These calculated values have been blurred a little, so none is exact.

[approximate hybrid DFT (HSE06)] The metastable E_CBM - E(+2/+1) for C incorporated on the O sublattice next to Y incorporated on the Hf sublattice in monoclinic HZO (Pc, monoclinic, ordered arrangement of the alloy atoms) is about 2.19 eV.
For Sn migration by the vacancy mechanism in Pt (Fm-3m, fcc, on Pt's site, paired with a vacancy of Pt), approximate DFT (r2SCAN) gives the monovacancy formation energy as 0.52 eV.
Next is C_{i} diffusion in tetragonal stannic oxide (P42/mnm, tetragonal, rutile, q = +4), where approximate DFT (r2SCAN) puts the upper-bound migration barrier for 3D percolation at 2.01 eV.
Approximate hybrid DFT (HSE06) complex binding energy (positive if bound) for neutral pair from neutral constituents for O incorporated on the N sublattice next to Si incorporated on the B sublattice in c-boron nitride: 1.92 eV.
This section concerns the WTe2/HfSe2 vdW heterojunction (remark: unreliable, as it has next to no gap), whose band offset CBM(WTe2) − CBM(HfSe2) in approximate r2SCAN+rVV10 with HSE06 band edges is 1.3 eV.
In the approximate r2SCAN+rVV10 with HSE06 band edges description of the ZrSeS/WSSe vdW heterojunction, the band offset CBM(ZrSeS) − CBM(WSSe) is -1.56 eV.
The table lists the approximate r2SCAN+rVV10 with HSE06 band edges band offset VBM(Si3Ge) − VBM(WO3) for P-4m2 Si3Ge(110) [diamond structure (100)] on P4/nmm WO3(001) as about 1.92 eV.
The table lists the approximate r2SCAN+rVV10 with HSE06 band edges band offset VBM(ScPO4) − VBM(CsH) for a film of tetragonal ScPO4(110) on cubic CsH(100) as about -2.70 eV.
What does approximate hybrid DFT (HSE06) give for the E(0/−1) - E_VBM of a N antisite on the B site next to interstitial H in hexagonal boron nitride (remark: the host may rearrange around N_B–H_i(-1))? about 3.86 eV.
The approximate r2SCAN+rVV10 with HSE06 band edges functional places the band offset CBM(GeBi2Te4) − CBM(In2Se3-tet) for the GeBi2Te4/In2Se3-tet vdW heterojunction at about -0.62 eV.
